Output of a DFT surrogate for real and hypothetical materials (not calculations)

ML-r2SCAN+rVV10 with HSE06 band edges gives a cubic CoSi2(111)/α-Bi2Ti4O11(100) stack (remark: this method failed a lab check) an electron barrier of 0.6 eV.
ML-r2SCAN+rVV10 with HSE06 band edges gives a C15 NdMg2(111)/rhombohedral ZnPtF6(01-12) stack (remark: this method failed a lab check; 4f levels left out) an electron barrier of 1.0 eV.